A fitted model's guesses for real and hypothetical materials:

ML-HSE06 run on Li2AgIn2AlS6 (space group I-4m2, no. 119) finished: predicted bandgap = 2.56 eV
ML-HSE06 run on (NH4)2Mg3(SO4)3(OH)2·2H2O (space group Cmc21, no. 36) finished: predicted bandgap = 7.15 eV
ML-HSE06 run on Mg4SnP2Se3 (space group P1) finished: predicted bandgap = 2.34 eV
ML-HSE06 run on MnHTe (space group P213, no. 198) finished: predicted bandgap = 1.41 eV
ML-HSE06 run on DyPdO3 (space group Cm, no. 8) (remark: 4f levels left out) finished: predicted bandgap = 1.53 eV
ML-HSE06 run on Na4InO (space group F-43m) finished: predicted bandgap = 0.00 eV
ML-HSE06 run on C24H20N2O10Pb2 (space group P-1, no. 2) finished: predicted bandgap = 3.96 eV
ML-HSE06 run on Li3Hf3Ta2Co5Ge5 (space group C2, no. 5) finished: predicted bandgap = 1.81 eV
ML-GW (G₀W₀@r²SCAN) run on Be2Si2C3 (space group I-4m2, no. 119) finished: predicted bandgap = 1.95 eV
ML-GW (G₀W₀@r²SCAN) run on CdSc2S4 thiospinel finished: predicted bandgap = 2.41 eV
ML-HSE06 run on Bi7As9O23 (space group P1, no. 1) finished: predicted bandgap = 3.19 eV
ML-DD-r²SCANH with spin-orbit coupling run on Li8Ba3Ca3Si4N12 (space group P2, no. 3) finished: predicted bandgap = 3.67 eV
ML-HSE06 run on La2YGe6N11 (space group P4bm, no. 100) finished: predicted bandgap = 4.03 eV
ML-HSE06 run on TiVO4 (space group Cm) finished: predicted bandgap = 2.30 eV
ML-HSE06 run on Cs4NiP2S8 (space group P-1, no. 2) finished: predicted bandgap = 3.06 eV
ML-HSE06 run on RbKIn4P2 (space group I-4m2, no. 119) finished: predicted bandgap = 0.34 eV